Estimates for ideal, clean interfaces

1. R-3m CuInO2(01-12) on F-43m ZnSe(100): estimated r2SCAN+rVV10 work of separation 0.65 J/m²
2. tetragonal CuGaSe2(110)/orthorhombic HfGeTe4(010) interface: estimated r2SCAN+rVV10 work of separation 0.3 J/m²
3. monoclinic Co2Al9(001)/chalcopyrite-type ZnSnSb2(100) interface: estimated r2SCAN+rVV10 (remark: this method failed a lab check: work of separation) work of separation 1.38 J/m²
4. I4/m Zr5Te4(100) on R-3m SnSb2Te4(0001): estimated r2SCAN+rVV10 (remark: this method failed a lab check: work of separation) work of separation 0.38 J/m²
5. hexagonal Zr5Al3C(10-10)/cubic Co2MnGa(110) interface: estimated r2SCAN+rVV10 work of separation 3.7 J/m²
6. I41md NbP(103) on I4/mmm Dy2O2Te(101): estimated r2SCAN+rVV10 (remark: this method failed a lab check: work of separation) work of separation 1.13 J/m²
7. tetragonal Zr2Si(101)/tetragonal VNi3(101) interface: estimated r2SCAN+rVV10 work of separation 4.62 J/m²
8. M-LiTa3O8(110)/SiO2(001) [P4_12_12] interface: estimated r2SCAN+rVV10 work of separation 1.93 J/m²
9. P63mc Ru7B3(0001) on F-43m GaP(111)A: estimated r2SCAN+rVV10 (remark: this method failed a lab check: work of separation) work of separation 3.32 J/m²
10. CsCl-type TiRe(111)/InSe(0001) [P6_3/mmc] interface: estimated r2SCAN+rVV10 (remark: this method failed a lab check: work of separation) work of separation 2.02 J/m²
11. tetragonal Zr5Te4(100)/orthorhombic LaGaO3(100) interface: estimated r2SCAN+rVV10 (remark: this method failed a lab check: work of separation) work of separation 0.97 J/m²
12. face-centered cubic Au(100)/tetragonal Ba2CaWO6(110) interface: estimated r2SCAN+rVV10 (remark: this method failed a lab check: work of separation) work of separation 1.03 J/m²
13. Pd(001)/Si-terminated 312 MAX-structured Ti3SiC2(0001) stack: estimated r2SCAN+rVV10 (remark: this method has passed no lab check, and failed one on pairs that react) work of separation 5.12 J/m²
14. rhombohedral LiCoO2(0001)/rhombohedral MgTiO3(01-12) interface: estimated r2SCAN+rVV10 work of separation 1.19 J/m²
15. monoclinic ZrTe3(001)/tetragonal AgLaOS(001) interface: estimated r2SCAN+rVV10 (remark: this method failed a lab check: work of separation) work of separation 0.85 J/m²
16. Pnma LaLuO3(001) on I4/mmm SnF4(001): estimated r2SCAN+rVV10 work of separation 0.95 J/m²
17. rhombohedral SrSn2As2(0001)/monoclinic HfSe3(001) interface: estimated r2SCAN+rVV10 (remark: this method failed a lab check: work of separation) work of separation 0.38 J/m²
18. Pm-3m MgPd(110) on P63/mmc Ru2B3(10-10): estimated r2SCAN+rVV10 work of separation 3.19 J/m²
19. Pm-3m MgPd(110) on P63/mmc PdTe(10-11): estimated r2SCAN+rVV10 work of separation 1.69 J/m²
20. anosovite-type Ta3N5(001)/tetragonal Ga2Te5(101) interface: estimated r2SCAN+rVV10 work of separation 0.6 J/m²
21. TiAl(101)/γ-LiAlO2-structured LiAlO2(100) stack: estimated r2SCAN+rVV10 (remark: this method failed a lab check: a work of adhesion's change between two substrates) work of separation 0.81 J/m²
22. P42/nmc Nb4O5(100) on P21/c Ba3P14(010): estimated r2SCAN+rVV10 (remark: this method failed a lab check: work of separation) work of separation 1.77 J/m²
23. Pm-3m HoRh(110) on R-3m PdCoO2(01-12): estimated r2SCAN+rVV10 work of separation 3.12 J/m²
24. cubic Cu3Au(110)/tetragonal CuAlS2(110) interface: estimated r2SCAN+rVV10 (remark: this method failed a lab check: work of separation) work of separation 1.56 J/m²